# Properties predicted by machine learning for materials that may not exist (not first-principles results)

ML-HSE06 hybrid DFT predicts that Ra7LaGaSeS9 (space group R-3c) has an electronic part of the relative permittivity (ε_el) of 4.8.

ML-r2SCAN meta-GGA predicts that Pr5Sn3 (space group P6_3/mcm) has a plasma frequency ω_p of 1.7 eV.